Surrogate-model predictions

When a single P atom replacing Al and the Fe_Al substitutional defect side by side in sapphire (Al2O3) is calculated with ML-HSE06, the binding energy (positive if they attract) (Fe_Al(-1) + P_Al(-4) → Fe_Al–P_Al(-5)) is -0.27 eV.
When B on C's site next to Pd on Si's site in 4H-SiC [P63mc] is calculated with ML-HSE06, the fixed-charge binding energy for B_C(0) + Pd_Si(0) → B_C–Pd_Si(0) is 1.53 eV.
We ran ML-HSE06 on the V_O-Co_i pair in monoclinic HfO2 [P21/c] and found that its binding energy with the Fermi level at the conduction band's bottom is 1.25 eV.
When Cl_O bound to a nearest-neighbour O vacancy [+3] in tetragonal ZrO2 is calculated with estimated r2SCAN, the migration barrier is 1.37 eV.
When a complex of a B_Sc substitution and substitutional yttrium on the scandium sublattice in bixbyite Sc2O3 is calculated with ML-HSE06 (remark: shallow levels aren't counted), the +1/0 ionization level above the VBM is 0.81 eV.
We ran ML-HSE06 on the Li_Al-Nb_Al pair in wurtzite AlN and found that its charge-conserving binding energy for Li_Al(-2) + Nb_Al(0) → Li_Al–Nb_Al(-2) is 0.29 eV.
When the nearest-neighbour configuration of the Zr-on-Ga substitution and substitutional Nb on the Ga site in wurtzite GaN is calculated with ML-estimated HSE06, the binding energy with pair and constituents neutral is 0.35 eV.
When Ge occupying one Ga site and a single Cu atom replacing Ga side by side in β-Ga2O3 is calculated with surrogate HSE06, the binding energy (positive if they attract) (between neutral defects) is 2.99 eV.
We ran surrogate HSE06 on the Mg_Si-Cu_i pair in α-quartz SiO2 (remark: shallow levels aren't counted) and found that its charge transition level (-1/-3) below the conduction band minimum is 0.29 eV.
We ran ML-r2SCAN on Au(i) [+1] in zinc-blende CdTe and found that its long-range migration barrier is 0.49 eV.
When interstitial K adjacent to one Mn atom in an interstitial position in cubic In2O3 is calculated with estimated HSE06 (remark: shallow levels aren't counted), the (+4/+3) level measured from the valence band maximum is 0.94 eV.
When the Sb_Sn-Co_i pair in rutile SnO2 is calculated with surrogate HSE06 (remark: shallow levels aren't counted), the location of ε(+4/+3) above the valence band edge is 0.2 eV.
When substitutional Ta on the In site as a nearest neighbour of interstitial Fe in crystalline InGaZnO4, with Ga and Zn ordered in rows is calculated with estimated HSE06, the energy gain upon Ta_In(+2) + Fe_i(+2) → Ta_In–Fe_i(+4) is -1.11 eV.
When Pd substituting for Si with Ti on the Si sublattice as its nearest neighbour in silicon is calculated with surrogate HSE06 (remark: shallow levels aren't counted), the ε(+2/+1) above the valence band maximum is 0.03 eV.
We ran estimated HSE06 on a single Zn atom replacing Ga in the first coordination shell of Fe at a site normally held by Ga in CuAu-I ordered InGaAs2 [P-4m2] (an ordered alloy) (remark: shallow levels aren't counted) and found that its transition level above valence band (0/-1) is 0.13 eV.
When a nearest-neighbor pair of Ta in place of one Si atom and Mg substituting for Si in Si2N2O [Cmc21] is calculated with ML-HSE06 (remark: shallow levels aren't counted), the 0/-1 ionization level above the VBM is 1.51 eV.